Predictions of a model fitted to DFT

amorphous Si82Al13In5 oxide; ML-r2SCAN with HSE06's shift (remark: a learned potential made the glass; this method failed a lab check); estimated Tauc gap: 5.66 eV